Approximate values: calculated results with some random noise added.

For the Schottky barrier to the valence band for a P21/m Pt6Si5 (001)/F-43m GaN (110) Schottky contact (remark: this method failed a lab check: a barrier's change between two metals on one substrate), the approximate r²SCAN+rVV10 with HSE06 band edges value is about 1.89 eV.
We consider diffusion of In-site Y via In vacancies in InP (q = -3), for which the approximate r²SCAN highest TS energy among impurity hops is 0.5 eV.
The entry for Cl on O's site next to Ta on Zr's site in monoclinic ZrO2 (P21/c) records the approximate r²SCAN E(4+/2+) - E_VBM as about -0.22 eV.
For Fe_Ga or Fe_In at the In0.25Ga0.75N/GaN(0001) interface (2.85×10¹⁴/cm²) (remark: a nearly equal site gives another shift), the approximate r²SCAN impurity energy difference (In0.25Ga0.75N bulk minus GaN bulk) is about -0.09 eV.
In the approximate r²SCAN description of substitutional Ga on Ge or Si sites at the Si0.5Ge0.5/Ge(001) interface (1.55×10¹⁴/cm²) (remark: the alloy is an ordered stand-in), the energy change on moving the impurity from the main interface site to a substitutional site in the first germanium atomic layer is about 0.06 eV.
This section concerns wide sample 4 of the a-Ti0.50(Si,Ge)0.50/Si0.5Ge0.5 interface with the Ge atom at film site 6 replaced by Sb (coordination shell of 5 Ti, 1 Ge and 1 Si), whose bulk-to-site segregation energy in approximate r²SCAN (VASP, relaxed) is about -0.72 eV.
This section concerns the Li–vacancy complex (Li(Al)–V(N)) in AlN, whose complex binding energy for E_F at midgap (energy cost of separating the pair) in approximate HSE is about 2.45 eV.
For I41/amd ScVO4(100) on R-3m NaYS2(0001), approximate r²SCAN+rVV10 with HSE06 band edges gives the conduction band lineup (ScVO4 measured from NaYS2) as -2.61 eV.
What does approximate HSE give for the metastable E_CBM - E(2-/3-) of Al on C's site next to Si on C's site in C (Fd-3m)? about -0.02 eV.
[approximate HSE] The complex binding energy for E_F at midgap (energy cost of separating the pair) for Sb on Ge's site next to a vacancy of O in rutile GeO2 (P42/mnm) is about 0.11 eV.
Applied to Ni in Au at 550 K, approximate r²SCAN gives the GB segregation free energy as about 0.00 eV.
Note on a Σ7(123) grain boundary in Cu with C at interstitial sites 1 and 2: mean segregation energy ΔE_seg per point defect with approximate r²SCAN (VASP, on a learned potential's structure, mesh ang: 32) is about -1.2 eV.
This section concerns the a-Ti0.50(Si,Ge)0.50/Si0.5Ge0.5 junction with Si replaced by S at site 1 of the amorphous layer (neighbors: 4 Ti + 3 Si, sample 4), whose change in electron barrier height (ΔΦ_B,n) in approximate r²SCAN (VASP, relaxed) is 0.15 eV.
Within approximate r²SCAN, the upper limit of the migration energy for three-dimensional diffusion for Fe migration by the interstitial mechanism in ZrSiO4 (I41/amd, zircon-type, charge 0, unpaired electrons: 2) comes to about 2.80 eV.
